Surrogate-model predictions

ML-predicted r2SCAN+rVV10 run on Fd-3m ScNi2 (100)/Fm-3m HfN (100) finished: ideal work of separation (W_sep) = 2.73 J/m2
ML-predicted r2SCAN+rVV10 run on P2_1/c Sr2B2O5 (101)/P-31m BaSb2O6 (10-11) finished: ideal work of separation (W_sep) = 0.93 J/m2
ML-predicted r2SCAN+rVV10 run on Fm-3m LiH (100)/P2_1/c ZnAs2 (100) finished: ideal work of separation (W_sep) = 0.46 J/m2
ML-predicted r2SCAN+rVV10 run on Fm-3m Ir (111)/P2_1/m NbSe3 (10-1) finished: ideal work of separation (W_sep) = 1.26 J/m2
ML-predicted r2SCAN+rVV10 run on TiAl(101) on HfO2(100) (polar orthorhombic hafnia structure) (remark: this method failed a lab check: a work of adhesion's change between two substrates) finished: separation work = 1.86 J/m2
ML-predicted r2SCAN+rVV10 run on Fd-3m LuIr2 (100)/Pa-3 PdAs2 (100) finished: ideal work of separation (W_sep) = 2.9 J/m2
ML-predicted r2SCAN+rVV10 run on Cmcm YGe3(010) on Pbam Ru5Si3(110) finished: ideal work of separation (W_sep) = 4.07 J/m2
ML-predicted r2SCAN+rVV10 run on Cmce Ga(001) on Cmcm DyCl3(010) (remark: this method failed a lab check: work of separation) finished: ideal work of separation (W_sep) = 0.3 J/m2
ML-predicted r2SCAN+rVV10 run on I23 Bi12GeO20(110) on Fm-3m RbI(110) finished: ideal work of separation (W_sep) = 0.54 J/m2
ML-predicted r2SCAN+rVV10 run on Fm-3m LaH2(110) on P63/mmc Ti2GaC(0001) finished: ideal work of separation (W_sep) = 1.9 J/m2
ML-predicted r2SCAN+rVV10 run on C2/m Lu2Si2O7 (010)/I-42d AgGaSe2 (110) finished: ideal work of separation (W_sep) = 0.93 J/m2
ML-predicted r2SCAN+rVV10 run on R-3c LaAlO3 (01-12)/Cmc2_1 Bi2SiO5 (110) finished: ideal work of separation (W_sep) = 1.62 J/m2
ML-predicted r2SCAN+rVV10 run on Cmce CoGe2(111) on F-43m AlP(100) (remark: this method failed a lab check: work of separation) finished: ideal work of separation (W_sep) = 1.53 J/m2
ML-predicted r2SCAN+rVV10 run on P6_3/mmc Nb2AlC (0001)/Pm-3m SrHg (111) finished: ideal work of separation (W_sep) = 2.26 J/m2
ML-predicted r2SCAN+rVV10 run on Pmn2_1 TaIrTe4 (001)/Cmc2_1 Rb2S3 (110) (remark: this method failed a lab check: work of separation) finished: ideal work of separation (W_sep) = 0.27 J/m2
ML-predicted r2SCAN+rVV10 run on P-3m1 SnSe2 (0001)/Pnma SrZnO2 (001) finished: ideal work of separation (W_sep) = 0.52 J/m2
ML-predicted r2SCAN+rVV10 run on Fm-3m LiF(100) on P-3m1 Cs2PtC2(11-20) finished: ideal work of separation (W_sep) = 0.37 J/m2
ML-predicted r2SCAN+rVV10 run on Pm-3m HfRu(110) on R-3m RbLaO2(10-14) (remark: this method failed a lab check: work of separation) finished: ideal work of separation (W_sep) = 0.98 J/m2
ML-predicted r2SCAN+rVV10 run on Fm-3m Co2FeAl (110)/Pm-3m TmAu (110) finished: ideal work of separation (W_sep) = 3.06 J/m2
ML-predicted r2SCAN+rVV10 run on Pm-3m LaCd (110)/Ia-3 Pr2O3 (100) (remark: this method failed a lab check: work of separation) finished: ideal work of separation (W_sep) = 1.52 J/m2
ML-predicted r2SCAN+rVV10 run on I4_1/a CaZnF4 (001)/R3m KBrO3 (11-20) finished: ideal work of separation (W_sep) = 0.61 J/m2
ML-predicted r2SCAN+rVV10 run on Pnma BaCeO3(010) on Pm-3m KZnF3(100) finished: ideal work of separation (W_sep) = 1.13 J/m2
ML-predicted r2SCAN+rVV10 run on Pm-3m RuAl (100)/P-4m2 InGaAs2 (100) [zincblende (110)] (remark: this method failed a lab check: work of separation) finished: ideal work of separation (W_sep) = 3.82 J/m2
ML-predicted r2SCAN+rVV10 run on P4_2/mnm IrO2 (100)/Fd-3m LaPt2 (110) finished: ideal work of separation (W_sep) = 3.85 J/m2